Estimates, from a fitted model

Table. ML-estimated direct band gap [eV].
CuScSrSe3 | 1.93
SrP3O7 | 6.57
Al0.05Ga1.95O3 | 5.20
CrS3Y | 1.20
Gd0.8Dy0.2N | 1.34
Ba0.94Sr0.06O | 3.83
Cs2SiMnSe4 | 2.74
PrSc0.9Fe0.1O3 | 3.45
Rh4Li2S7 | 1.26
monoclinic Ta0.87Zr0.13N0.5O1.5 [P21/c, no. 14] | 2.39
BiLiRb2Br6 | 3.32
BaKAsS4 | 3.03
NiCN | 2.06
PtIn3K3Se7 | 2.08
tetragonal Al4SrSb2O12 [I4/m, no. 87] | 5.66
AgInBr4 | 3.34
scandium(III) selenide | 1.60
TaSeF3 | 2.56
Ce3CF5 | 2.33
Cu2SiS2Sn | 1.46
GaP0.98Bi0.02 | 2.26
Cs3Gd2Cl9 | 5.72
HgH11C11I4N9 | 2.94
CuIn2TiSe2 | 0.84